Machine-learning estimates, not calculations

estimated r2SCAN+rVV10 gives hexagonal AuSn(0001) on a trigonal CaCd2P2(0001) substrate (remark: this method failed a lab check: work of separation) a work of separation of 1.82 J m-2.

estimated r2SCAN+rVV10 predicts that P-6m2 MoP(10-11) on I4/mmm Pa(110) has a work of separation of 4.14 J m-2.

estimated r2SCAN+rVV10 gives cubic BaSnO3(110) on a tetragonal Bi2OS2(001) substrate a work of separation of 0.69 J m-2.

estimated r2SCAN+rVV10 gives orthorhombic TlI(001) on a tetragonal K2PtCl4(001) substrate a work of separation of 0.26 J m-2.